# ML estimates for known or invented materials (not calculations)

We ran ML-r2SCAN on AgIn2AsSe2 [I-4m2] and found that its r2SCAN electronic dielectric constant is 11.

When Tl2Te5 (thallium telluride) [I4/m, No. 87] is calculated with ML-HSE06, the optical dielectric constant is 19.

We ran ML-r²SCAN+U and HSE06 on Y2CoGeO6 [P21/c, No. 14] and found that its optical dielectric constant is 4.1.

We ran ML-HSE06 on BaV2F12 (barium vanadium fluoride) [P-4m2, No. 115] and found that its optical dielectric constant is 2.3.

When Ga2SnSe4 (gallium tin selenide) [Cccm, No. 66] is calculated with ML-HSE06, the optical dielectric constant is 9.

We ran ML-r2SCAN on Be3Zn2Si3Ge2P10 [C2, No. 5] and found that its r2SCAN electronic dielectric constant is 10.

We ran ML-r2SCAN on MoH24C40S6 [Immm, No. 71] and found that its r2SCAN electronic dielectric constant is 5.2.

When NbLaO4 (niobium lanthanum oxide) [I41/amd, No. 141] is calculated with ML-HSE06, on the structure from r²SCAN, the ε_∞ (HSE06) is 3.5.

We ran ML-r2SCAN on Lu2ZnO4 (lutetium zinc oxide) [Cm, No. 8] and found that its r2SCAN electronic dielectric constant is 3.9.

When SrCaFe2P2F2 [P4mm, No. 99] is calculated with ML-HSE06, the optical dielectric constant is 10.

We ran ML-HSE06 on LiBi5Se8 (lithium bismuth selenide) [F-43m, No. 216] and found that its optical dielectric constant is 10.

When Rb2NaVF6 (rubidium sodium vanadium fluoride) [R-3m, No. 166] is calculated with ML-HSE06, the optical dielectric constant is 2.1.

When Bi3AsTe6 [R3m, No. 160] is calculated with ML-r²SCAN and r²SCAN+rVV10, the optical dielectric constant is 29.

When MgHgSn2As4 (magnesium mercury tin arsenide) [I-4, No. 82] is calculated with ML-r2SCAN, the r2SCAN electronic dielectric constant is 14.

When Ba2PrAlO5 (barium praseodymium aluminum oxide) [P21, No. 4] is calculated with ML-HSE06, the optical dielectric constant is 3.5.

When Ca5Ge2N6 [P42/mnm, No. 136] is calculated with ML-HSE06, the optical dielectric constant is 4.8.